Properties predicted by machine learning for known or invented materials (not calculations)

Crystal, Space group, Theory, Remark, Result
amorphous Zn66Ca34 oxide, -, ML-DFT (r2SCAN), a learned potential made the glass, static dielectric constant 13
TaAs(001) on top of InP(110), -, ML-r2SCAN+rVV10 with HSE06 band edges, this method failed a lab check, E_c − E_F at the interface 0.5 eV
Pb(111)/MgAl2O4(001) interface, -, ML-r2SCAN+rVV10 with HSE06 band edges, -, E_c − E_F at the interface 3.1 eV
FeHf8Si7O32, C2, ML-PBE0, -, estimated E_gap 2.8 eV